Estimated by a model fitted to DFT

Pm-3m TiIr3(100) on F-43m LuNiSb(100) / surrogate r2SCAN+rVV10 (remark: this method failed a lab check: work of separation) / work of separation 3.82 J/m^2
R-3m PtCoO2(01-12) on I-42d MgGeAs2(100) / surrogate r2SCAN+rVV10 (remark: this method failed a lab check: work of separation) / work of separation 1.54 J/m^2
interface between V(110) and sinoite-type Si₂N₂O(110) / surrogate r2SCAN+rVV10 (remark: this method failed its lab check) / work of separation 2.82 J/m^2
Fm-3m Al(110) on Pnma SrCaSn(001) / surrogate r2SCAN+rVV10 (remark: this method failed a lab check: work of separation) / work of separation 1.16 J/m^2
CuAu(101) on BeO(10−10) (wurtzite structure) / surrogate r2SCAN+rVV10 (remark: this method failed a lab check: a work of adhesion's change between two substrates) / work of separation 0.54 J/m^2
Fd-3m LaRh2(100) on Pm-3m Ti3InN(100) / surrogate r2SCAN+rVV10 / work of separation 3.38 J/m^2
Sc₂Te₃(001) (Fddd)/Rb₂Se(110) (Fm3̄m) interface / surrogate r2SCAN+rVV10 / work of separation 0.61 J/m^2
YPt₂(110) (Fd3̄m)/SiO₂(101̄0) (P3₂21) interface / surrogate r2SCAN+rVV10 (remark: this method failed a lab check: work of separation) / work of separation 2.81 J/m^2
PrOBr(001) (P4/nmm)/YNiSb(100) (F4̄3m) interface / surrogate r2SCAN+rVV10 / work of separation 0.51 J/m^2
ZnSe(110) (F4̄3m)/Sr₂PdO₃(001) (Immm) interface / surrogate r2SCAN+rVV10 / work of separation 0.53 J/m^2
interface between Sr(001) and β-NaFeO2-type MgSiN₂(100) / surrogate r2SCAN+rVV10 (remark: this method failed its lab check) / work of separation 1.64 J/m^2
Ni(111) (Fm3̄m)/RbF(100) (Fm3̄m) interface / surrogate r2SCAN+rVV10 (remark: this method failed a lab check: work of separation) / work of separation 0.33 J/m^2
MnIr(112) (P4/mmm)/GdNbO₄(110) (C2/c) interface / surrogate r2SCAN+rVV10 (remark: this method failed a lab check: work of separation) / work of separation 1.41 J/m^2
Cmcm ZrSi2(021) on Pm-3m NdCd(110) / surrogate r2SCAN+rVV10 / work of separation 2.29 J/m^2
SrMg(110) (Pm3̄m)/Ca₃VN₃(100) (Cmcm) interface / surrogate r2SCAN+rVV10 (remark: this method failed a lab check: work of separation) / work of separation 0.78 J/m^2
V₆Si₅(011) (Ibam)/NdGa₂(0001) (P6/mmm) interface / surrogate r2SCAN+rVV10 / work of separation 3.01 J/m^2
SrHfO₃(001) (Pnma)/InGaP₂(112) (P4̄m2) [zincblende (110)] interface / surrogate r2SCAN+rVV10 / work of separation 1.32 J/m^2
Cr₂O₃(011̄2) (R3̄c)/GaN(101̄0) (P6₃mc) interface / surrogate r2SCAN+rVV10 / work of separation 1.56 J/m^2
NiSb(101̄1) (P6₃/mmc)/Bi₂O₂Se(101) (I4/mmm) interface / surrogate r2SCAN+rVV10 (remark: this method failed a lab check: work of separation) / work of separation 1.2 J/m^2
Ir(100) (Fm3̄m)/PrHg(111) (Pm3̄m) interface / surrogate r2SCAN+rVV10 / work of separation 4.06 J/m^2
MoP(101̄0) (P6̄m2)/Y₅Si₃(101̄0) (P6₃/mcm) interface / surrogate r2SCAN+rVV10 / work of separation 2.97 J/m^2
NbB(111) (Cmcm)/LuS(100) (Fm3̄m) interface / surrogate r2SCAN+rVV10 / work of separation 2.73 J/m^2
FeCo(110) (Pm3̄m)/ThNi₂(101̄0) (P6/mmm) interface / surrogate r2SCAN+rVV10 / work of separation 3.81 J/m^2
MoSi₂(001) (I4/mmm)/Na(110) (Im3̄m) interface / surrogate r2SCAN+rVV10 / work of separation 1.46 J/m^2
interface between Na(110) and ZrO₂(110) (polar orthorhombic hafnia type) / surrogate r2SCAN+rVV10 (remark: this method failed a lab check: a work of adhesion's change between two substrates) / work of separation 0.78 J/m^2
interface between La(001) and C-ended ζ-Fe2N-type W₂C(110) / surrogate r2SCAN+rVV10 (remark: this method has passed no lab check, and failed one on pairs that react) / work of separation 3.21 J/m^2
Fm-3m TaC(100) on P-3m1 SnS2(0001) / surrogate r2SCAN+rVV10 (remark: this method failed a lab check: work of separation) / work of separation 0.99 J/m^2
V(110) on HfSiO4(100) (zircon structure) / surrogate r2SCAN+rVV10 (remark: this method failed a lab check: a work of adhesion's change between two substrates) / work of separation 1.68 J/m^2
Al(111) (Fm3̄m)/IrGe(001) (Pnma) interface / surrogate r2SCAN+rVV10 / work of separation 2.66 J/m^2
PdTe₂(0001) (P3̄m1)/CuAu(001) (P4/mmm) interface / surrogate r2SCAN+rVV10 / work of separation 1.98 J/m^2
I41/amd Mo2N(101) on C2/m Sc2Si2O7(010) / surrogate r2SCAN+rVV10 (remark: this method failed a lab check: work of separation) / work of separation 1.85 J/m^2
RuSi(110) (P2₁3)/AgCl(100) (Fm3̄m) interface / surrogate r2SCAN+rVV10 / work of separation 1.22 J/m^2